Machine-learning estimates, not calculations

compound & theory & work of interfacial separation [J/m²] \\
\hline
Cmcm CaAg (010) on P6$_{3}$/mmc Mg (0001) & ML-r²SCAN+rVV10 & 1.08 \\
Fm-3m LiBr(100) on P-3m1 Tm2O2S(0001) & ML-r²SCAN+rVV10 & 0.38 \\